Output of a DFT surrogate for materials that may not exist:

NAu2Al2 (Pmmn) by ML-r2SCAN meta-GGA -> estimated band gap E$_g$ 0.0 eV
amorphous silicon magnesium titanium oxide (Si$_{0.37}$Mg$_{0.36}$Ti$_{0.27}$O$_{1.64}$) by ML-HSE06 hybrid DFT (remark: a learned potential made the glass) -> estimated electronic gap counting tail states 4.5 eV
Sr2Mg16Ga (R3m), (11-20) surface by ML-RPBE -> N adsorption energy (RPBE) -0.9 eV
hexagonal W$_5$Ag$_6$Zn$_4$ (P6$_3$/mmc, No. 194) by ML-r2SCAN, quasi-harmonic to first order -> r²SCAN orientation-averaged coefficient of linear thermal expansion at room temperature 13 10⁻⁶/K